However they are worded, all statements below give machine-learned estimates of the named method's results, not calculations or measurements. Some random noise has been added.

For the interface between Cu(111) and anti-CdI2-type Ta2C(01-12) containing 4.4 atoms of B per square nanometre (remark: not checked against measurements), we find the estimated r2SCAN work of adhesion (energy per area to part the interface into relaxed surfaces, leaving the impurity where the energy is lower) to be 3.2 J/m2.
Note on the interface between Ba(110) and MoC(10-10) (tungsten carbide structure) containing 13.2 atoms of Cl per square nanometre (remark: this method has passed no lab check, and failed one on pairs that react): work of separation (relaxed, with the impurity staying on whichever surface gives the lower energy) with estimated r2SCAN+rVV10 is about 1.3 J/m².
Estimated relaxed separation work (lower of the values for leaving the impurity on the film or on the substrate) for Mo-ended Mo3Si(001) (A15 structure) covered first with 5.6 atoms/nm² of Cl and then with Au(111) (remark: not checked against measurements) (estimated r2SCAN): 0.4 J/m2.
Turning to In(101) deposited over an amount of B equivalent to 1.36 ML on YF3(010) (β-YF3 structure) (remark: this method failed a lab check: a work of adhesion's change between two substrates), the estimated r2SCAN+rVV10 relaxed separation work (lower of the values for leaving the impurity on the film or on the substrate) amounts to about 0.4 J/m2.
We report the estimated r2SCAN+rVV10 impurity-modified work of separation for Ga(010) on fluorite-type NiSi2(110) with F at a dose of 1.4e15 cm^-2 where the two meet (remark: this method has passed no lab check, and failed one on pairs that react) as 0.3 J/m².
Modelling Nb(110) on S-ended Ti2SC(0001) (211 MAX structure) with Mg at an areal density of 9.0 nm^-2 trapped beneath the film (remark: not checked against measurements) with estimated r2SCAN, one finds that the film-substrate work of separation (including relaxation, with the impurity remaining on the surface where it is more stable) is about 2.18 J/m².
Checked the estimated r2SCAN+rVV10 work of separation after relaxation for baddeleyite-type ZrO2(111) coated with Ir(111), with 1.0e15 atoms/cm² of C at the boundary (remark: this method failed a lab check: a work of adhesion's change between two substrates) and got about 1.2 J/m².
Density functional theory with estimated r2SCAN+rVV10 puts the work of adhesion (energy per area to part the interface into relaxed surfaces, leaving the impurity where the energy is lower) for the Sn(100)/B-type pentoxide-type Nb2O5(111) interface after the addition of F at an areal density of 7.9 nm^-2 (remark: this method failed a lab check: a work of adhesion's change between two substrates) at 1.0 J/m2.
The estimated r2SCAN number for the work of adhesion (energy per area to part the interface into relaxed surfaces, leaving the impurity where the energy is lower) of Zr-ended 211 MAX-type Zr2SnC(0001) coated with Tl(0001), with 8.7 atoms of N per square nanometre at the boundary (remark: not checked against measurements) is about 0.1 J/m2.
[estimated r2SCAN] The relaxed work of separation (cost per unit area of detaching the film, with the impurity on the more favourable face) for W(110) on niobium monoxide-type NbO(110) with N at a coverage of 0.57 ML where the two meet (remark: not checked against measurements) is 3.0 J/m².
As for the interface between W(110) and TaN(001) (rock salt structure) containing 1.4e15 atoms/cm² of H (remark: this method has passed no lab check, and failed one on pairs that react), the work of separation after relaxation with estimated r2SCAN+rVV10 comes out at 2.01 J/m².
